The following values are all machine-learning estimates of the named functional's results, rather than calculations or measurements. Some random noise has been added.

Within the surrogate HSE06 approximation, the binding energy (drop in energy from two distant neutral defects to one neutral pair) for the 1NN complex of a single Al atom replacing Si with a single Ru interstitial in SiGe, ordered as zinc blende (the real alloy is random) takes the value 1.5 eV.
Using surrogate HSE06, we find that the pairwise binding energy for a defect pair in zinc-blende InP with a single Se atom replacing P next to the B_i defect (remark: all defects neutral) is about 0.4 eV.
Q: What is the surrogate r2SCAN+rVV10 work of separation (relaxed, with the impurity staying on whichever surface gives the lower energy) for a layer of Rh(001) on a substrate of spinel-type MgGa2O4(001) with an amount of H equivalent to 0.40 ML sandwiched between them (remark: this method failed a lab check: a work of adhesion's change between two substrates)? A: 1.1 J/m2.
Turning to Be on the Ge sublattice directly beside one Sr atom in place of a host Ge atom in germanium, the surrogate HSE06 pair binding strength (energy by which the neutral pair lies below its separate neutral constituents) amounts to about 1.5 eV.
Based on surrogate r2SCAN+rVV10, the relaxed work of separation (impurity left on the energetically preferred surface) for a layer of Ru(0001) on a substrate of HfO2(001) (tetragonal zirconia structure) with N at 7.9 atoms per nm² sandwiched between them (remark: this method failed a lab check: a work of adhesion's change between two substrates) is estimated at 1.4 J/m2.
Note that the surrogate r2SCAN+rVV10 relaxed separation work (lower of the values for leaving the impurity on the film or on the substrate) for a film of Ag(111) on Hf-ended HfB2(0001) (aluminium diboride structure) with 3.4 F atoms per square nanometre at the interface (remark: this method has passed no lab check, and failed one on pairs that react) is 2.18 J/m².
The short answer is that the surrogate r2SCAN+rVV10 relaxed work of separation (impurity left on the energetically preferred surface) for the Pb(111)/rhombohedral trifluoride-type AlF3(01-12) stack with 7.3e14 N atoms per square centimetre between the layers (remark: this method failed a lab check: a work of adhesion's change between two substrates) is 0.07 J/m2.
For the pair stabilization energy (energy saved by combining two neutral defects into a neutral complex) for the first-neighbour pair formed by the C_i defect and Cu on the Zn sublattice in zinc-blende ZnS, the surrogate HSE06 value is about 1.96 eV.
Estimated pairwise binding energy for the Sc-on-Al substitution and H on the N sublattice side by side in wurtzite AlN (remark: all defects neutral) (surrogate HSE06): 1.3 eV.
This section concerns Zr substituting for Ge and Co at an interstitial site side by side in SiGe, whose defect-pair binding energy (all species neutral, positive for attraction) in surrogate HSE06 is 1.9 eV.
Surrogate HSE06 defect-defect binding energy for a defect pair in bulk 2H-WSe2 with an extra Ni atom between lattice sites next to one W atom in an interstitial position (remark: all defects neutral): about 0.30 eV.
For the Cl_O substitutional defect and W on the Ge sublattice on neighbouring sites in rutile GeO2, the surrogate HSE06 neutral complex binding energy is 2.02 eV.
Using surrogate HSE06, we find that the neutral-interstitial binding energy for Si containing one S atom in an interstitial position attached to a single B2V defect is 5.5 eV.
As for Ga at a site normally held by Si placed at the amorphous Zn0.7Zr0.3O1.3-on-Si(001) interface (remark: an idealized interface; a learned potential made the glass), the interfacial dopant segregation energy with surrogate r2SCAN comes out at about -0.2 eV.
